| Crystal | Symmetry | Case | Functional | E_vac − E_F [eV] |
|---|---|---|---|---|
| dicalcium nitride | No. 166 | (10-17)-oriented surface | ML-r2SCAN | 2.6 |